Estimates from a network trained on simulations.

Compound, Symmetry, Functional, Remark, Result
Fm-3m SrTe(100) on Cmc21 Si2N2O(110), -, ML-r²SCAN+rVV10, this method failed a lab check, work of separation 1.01 J/m²
C₁₀H₁₀N₄CrS₄, #15, ML-r²SCAN+rVV10, -, hole mass 8.0 m_e
V₃Ni₂₁O₈F₄₀, #4, "ML-r²SCAN+U, with HSE06's ε∞", -, static dielectric constant 6.7
"Ba₀.₅Pb₀.₅Hf₀.₂₅Ti₀.₇₅O₃/Pb₀.₅Sr₀.₅SnO₃ interface, coherently strained to (001)-oriented KTaO₃", -, an ML model of a dielectric-dependent hybrid + SOC, this method failed a lab check, electron barrier from the first layer into the second 0.51 eV